ML estimates (not simulated directly)

We ran ML-r2SCAN+rVV10 on tetragonal Cs2O8PtS8 (P-4b2) (temperature: 300) and found that its lattice contribution to the thermal conductivity at 300 K (directional average, single isotope per element, r2SCAN + BTE) is 0.4 W m⁻¹ K⁻¹.
We ran ML-r2SCAN+rVV10 on monoclinic Ge2La6NS (P2_1/c) and found that its compression modulus is 62 GPa.
We ran ML-r2SCAN and r2SCAN+rVV10 on tetragonal C7H5BrN2 (P4/nmm) and found that its static dielectric constant κ is 3.9.
We ran ML-DFT-r2SCAN on calcium metaborate(I) (remark: without LO-TO splitting) and found that its highest-frequency Γ mode without LO–TO splitting is 1583 cm-1.
When the In0.5625Al0.4375As0.125P0.875/In0.1875Al0.8125As0.4375P0.5625 heterojunction, pseudomorphic on GaAs(001) is calculated with ML-HSE06+SOC (remark: this method failed a lab check), the conduction band offset (In0.1875Al0.8125As0.4375P0.5625 relative to In0.5625Al0.4375As0.125P0.875) is -0.2 eV.
When the Sn2As2Se5 bilayer is calculated with ML-r2SCAN+rVV10 (remark: this method failed a lab check), the work of separation W_sep is 0.33 J/m^2.
When 1L-α-In2Se3 (octahedral In down)/1T-TaS2 is calculated with ML-r2SCAN+rVV10, the work per unit area to rigidly separate the interface is 0.3 J/m^2.
We ran ML-r2SCAN+rVV10 on 1L-MoSSe (S side down)/NbSe2 and found that its work per unit area to rigidly separate the interface is 0.3 J/m^2.